# Properties predicted by machine learning for known or invented materials (not simulated directly)

Task: estimate the ML-r2SCAN+rVV10 result for melt-quenched amorphous Ba₀.₅₇Zr₀.₄₃Ox (remark: a learned potential made the glass).
Answer: energy of formation ΔE_f -3.39 eV atom⁻¹

Q: What does ML-r2SCAN+rVV10 give for melt-quenched amorphous Hf-Al-O-N (cation ratio Hf:Al = 80:20, N/(N+O) = 0.41) (remark: a learned potential made the glass)?
A: The energy of formation ΔE_f is -2.78 eV atom⁻¹.

Task: estimate the ML-r2SCAN+rVV10 result for melt-quenched amorphous La₀.₇Zn₀.₃Ox (remark: a learned potential made the glass).
Answer: energy of formation ΔE_f -3.12 eV atom⁻¹

Q: What does ML-r2SCAN+rVV10 give for amorphous Nb53Bi47 oxide (remark: a learned potential made the glass)?
A: The energy of formation ΔE_f is -2.29 eV atom⁻¹.

Q: What does ML-r2SCAN+rVV10 give for melt-quenched amorphous Ge–Se–S (36 at.% Ge, 27 at.% Se and 37 at.% S) (remark: a learned potential made the glass)?
A: The energy of formation ΔE_f is -0.23 eV atom⁻¹.

Q: What does ML-r2SCAN+rVV10 give for melt-quenched amorphous Ti₀.₄₄Nb₀.₃₃Al₀.₂₃Ox (remark: a learned potential made the glass)?
A: The energy of formation ΔE_f is -3.11 eV atom⁻¹.

Q: What does ML-r2SCAN+rVV10 give for melt-quenched amorphous Zn₀.₇₄Ga₀.₂₆Ox (remark: a learned potential made the glass)?
A: The energy of formation ΔE_f is -1.67 eV atom⁻¹.

Task: estimate the ML-r2SCAN+rVV10 result for melt-quenched amorphous Ge–Sb–Te (20 at.% Ge, 34 at.% Sb and 46 at.% Te) (remark: a learned potential made the glass).
Answer: energy of formation ΔE_f 0.06 eV atom⁻¹

Q: What does ML-r2SCAN+rVV10 give for amorphous Si77B17Ba6 oxide (remark: a learned potential made the glass)?
A: The energy of formation ΔE_f is -2.93 eV atom⁻¹.

Task: estimate the ML-r2SCAN+rVV10 result for melt-quenched amorphous Ta-Te-O-N (cation ratio Ta:Te = 51:49, N/(N+O) = 0.3) (remark: a learned potential made the glass).
Answer: energy of formation ΔE_f -1.82 eV atom⁻¹

Q: What does ML-r2SCAN+rVV10 give for amorphous Fe72Li21P7 oxide (remark: a learned potential made the glass)?
A: The energy of formation ΔE_f is -2.17 eV atom⁻¹.

Q: What does ML-r2SCAN+rVV10 give for melt-quenched amorphous Ta-Nb-O-N (cation ratio Ta:Nb = 50:50, N/(N+O) = 0.41) (remark: a learned potential made the glass)?
A: The energy of formation ΔE_f is -2.22 eV atom⁻¹.

Q: What does ML-r2SCAN+rVV10 give for melt-quenched amorphous Al-Sc-Hf-O-N (cation ratio Al:Sc:Hf = 70:17:13, N/(N+O) = 0.38) (remark: a learned potential made the glass)?
A: The energy of formation ΔE_f is -2.60 eV atom⁻¹.

Task: estimate the ML-r2SCAN+rVV10 result for amorphous Mg40Ni34Ti26 oxide (remark: a learned potential made the glass).
Answer: energy of formation ΔE_f -2.68 eV atom⁻¹

Q: What does ML-r2SCAN+rVV10 give for melt-quenched amorphous As–Te–Se (3 at.% As, 17 at.% Te and 80 at.% Se) (remark: a learned potential made the glass)?
A: The energy of formation ΔE_f is 0.10 eV atom⁻¹.

Q: What does ML-r2SCAN+rVV10 give for amorphous Zn58S42 (remark: a learned potential made the glass)?
A: The energy of formation ΔE_f is -0.72 eV atom⁻¹.

Q: What does ML-r2SCAN+rVV10 give for amorphous Hf53Zr26Ta12Al9 oxide (remark: a learned potential made the glass)?
A: The energy of formation ΔE_f is -3.58 eV atom⁻¹.

Task: estimate the ML-r2SCAN+rVV10 result for melt-quenched amorphous silicon-carbon (69 at.% Si and 31 at.% C, 2.474 g/cc) (remark: a learned potential made the glass).
Answer: energy of formation ΔE_f 0.27 eV atom⁻¹

Task: estimate the ML-r2SCAN+rVV10 result for melt-quenched amorphous Al-Y-Sr-O-N (cation ratio Al:Y:Sr = 63:27:10, N/(N+O) = 0.2) (remark: a learned potential made the glass).
Answer: energy of formation ΔE_f -2.98 eV atom⁻¹

Task: estimate the ML-r2SCAN+rVV10 result for melt-quenched amorphous Si₀.₆₅Lu₀.₁₉Mg₀.₁₆Ox (remark: a learned potential made the glass).
Answer: energy of formation ΔE_f -3.12 eV atom⁻¹

Q: What does ML-r2SCAN+rVV10 give for melt-quenched amorphous Ge–Si–Te (29 at.% Ge, 29 at.% Si and 42 at.% Te) (remark: a learned potential made the glass)?
A: The energy of formation ΔE_f is 0.09 eV atom⁻¹.

Q: What does ML-r2SCAN+rVV10 give for melt-quenched amorphous Zn₀.₄₅Si₀.₂₂Ga₀.₂₁In₀.₁₂Ox (remark: a learned potential made the glass)?
A: The energy of formation ΔE_f is -2.07 eV atom⁻¹.

Q: What does ML-r2SCAN+rVV10 give for amorphous Te70Ta30 oxide (remark: a learned potential made the glass)?
A: The energy of formation ΔE_f is -1.73 eV atom⁻¹.

Task: estimate the ML-r2SCAN+rVV10 result for amorphous B73Si15Y12 oxide (remark: a learned potential made the glass).
Answer: energy of formation ΔE_f -2.77 eV atom⁻¹